ML estimates for materials that may not exist (not calculations)

Formula & Functional & Dipole potential step across the interface [eV] \\
\hline
MgTi2O5(001) on BaO(100) & ML-r²SCAN+rVV10 & 2.0 \\